I4/mmm Ba2ZnN2(001) on R3m InGaZnO4(11-20)
functional: ML-r2SCAN+rVV10
remark: this method failed a lab check
work of separation: 1.56 J/m²

cubic BaF2(111)/orthorhombic Ta3N5(001)
functional: ML-r2SCAN+rVV10
remark: this method failed a lab check
work of separation: 1.10 J/m²

cubic TbAs(100)/cubic TiCoSb(110)
functional: ML-r2SCAN+rVV10
remark: this method failed a lab check
work of separation: 1.67 J/m²

cubic InTe(110)/cubic V3Ge(110)
functional: ML-r2SCAN+rVV10
remark: this method failed a lab check
work of separation: 3.08 J/m²

cubic KF(100)/orthorhombic BaPdS2(010)
functional: ML-r2SCAN+rVV10
remark: this method failed a lab check
work of separation: 0.43 J/m²

R-3c Al2O3(01-12) on I4/mmm MoSi2(101)
functional: ML-r2SCAN+rVV10
remark: this method failed a lab check
work of separation: 1.39 J/m²

cubic Na(111)/monoclinic HfZrO4(102) [ferroelectric hafnia (210)]
functional: ML-r2SCAN+rVV10
remark: this method failed a lab check
work of separation: 0.96 J/m²

Fd-3m MgRh2O4(100) on Pna21 MgSiN2(010)
functional: ML-r2SCAN+rVV10
remark: this method failed a lab check
work of separation: 3.15 J/m²

hexagonal Si3N4(10-10)/monoclinic CuNbO3(021)
functional: ML-r2SCAN+rVV10
remark: this method failed a lab check
work of separation: 2.06 J/m²

hexagonal MoS2(0001)/tetragonal MnF2(100), fit 2
functional: ML-r2SCAN+rVV10
remark: this method failed a lab check
work of separation: 0.25 J/m²

cubic Rh(100)/cubic LaAlO3(110)
functional: ML-r2SCAN+rVV10
remark: this method failed a lab check
work of separation: 1.74 J/m²

cubic Cu(111)/monoclinic Ga4GeO8(20-1)
functional: ML-r2SCAN+rVV10
remark: this method failed a lab check
work of separation: 0.68 J/m²

trigonal PtTe2(0001)/hexagonal Ta3AlC2(0001)
functional: ML-r2SCAN+rVV10
remark: this method failed a lab check
work of separation: 2.26 J/m²

tetragonal Nb5Si3(100)/hexagonal MgMoN2(10-14), fit 2
functional: ML-r2SCAN+rVV10
remark: this method failed a lab check
work of separation: 3.20 J/m²

hexagonal InN(0001)A/orthorhombic BiF3(101)
functional: ML-r2SCAN+rVV10
remark: this method failed a lab check
work of separation: 1.64 J/m²

hexagonal Ru(10-10)/tetragonal TeO2(110), fit 3
functional: ML-r2SCAN+rVV10
remark: this method failed a lab check
work of separation: 1.87 J/m²

hexagonal C(0001)/cubic Mg2Si(111)
functional: ML-r2SCAN+rVV10
remark: this method failed a lab check
work of separation: 0.38 J/m²

Pca21 HfO2(110) on Pnma YScO3(001)
functional: ML-r2SCAN+rVV10
remark: this method failed a lab check
work of separation: 2.73 J/m²

cubic YPt3(100)/tetragonal AgAlTe2(001)
functional: ML-r2SCAN+rVV10
remark: this method failed a lab check
work of separation: 2.42 J/m²

Cmc21 BaMgF4(010) on P41212 SiO2(001)
functional: ML-r2SCAN+rVV10
remark: this method failed a lab check
work of separation: 1.52 J/m²

cubic Mo3Si(111)/orthorhombic Sr2PdO3(001)
functional: ML-r2SCAN+rVV10
remark: this method failed a lab check
work of separation: 2.11 J/m²

tetragonal PbTiO3(210)/rhombohedral KSmS2(10-14)
functional: ML-r2SCAN+rVV10
remark: this method failed a lab check
work of separation: 1.26 J/m²

hexagonal NiSb(0001)/rhombohedral Al2O3(01-12)
functional: ML-r2SCAN+rVV10
remark: this method failed a lab check
work of separation: 1.45 J/m²

monoclinic TaON(100)/orthorhombic BaCeO3(010)
functional: ML-r2SCAN+rVV10
remark: this method failed a lab check
work of separation: 1.46 J/m²

W(110) [Pm-3n]/cubic NaI(100)
functional: ML-r2SCAN+rVV10
remark: this method failed a lab check
work of separation: 0.86 J/m²

hexagonal Cr2AlC(0001)/hexagonal Ti3Al(0001)
functional: ML-r2SCAN+rVV10
remark: this method failed a lab check
work of separation: 5.42 J/m²

Pbam Bi2Al4O9(001) on P-3m1 HfS2(0001)
functional: ML-r2SCAN+rVV10
remark: this method failed a lab check
work of separation: 0.15 J/m²

Im-3m Li(100) on Pbcn W2C(111)
functional: ML-r2SCAN+rVV10
remark: this method failed a lab check
work of separation: 2.69 J/m²

cubic CuBr(110)/tetragonal Bi2OS2(001), fit 2
functional: ML-r2SCAN+rVV10
remark: this method failed a lab check
work of separation: 0.35 J/m²

cubic LaS(100)/tetragonal Ca4As2O(001)
functional: ML-r2SCAN+rVV10
remark: this method failed a lab check
work of separation: 0.78 J/m²

rhombohedral Bi2GeTe4(0001)/cubic CoSi2(110), fit 3
functional: ML-r2SCAN+rVV10
remark: this method failed a lab check
work of separation: 0.89 J/m²

orthorhombic Ga(001)/tetragonal CaCrO4(100)
functional: ML-r2SCAN+rVV10
remark: this method failed a lab check
work of separation: 0.64 J/m²